Estimates for ideal, clean interfaces

TiB(001)/RbF(100) junction by ML-estimated r2SCAN+rVV10 (remark: this method failed a lab check: work of separation) → work of separation 0.9 J/m²
CaF2(110)/Y3TaO7(100) junction by ML-estimated r2SCAN+rVV10 → work of separation 1.28 J/m²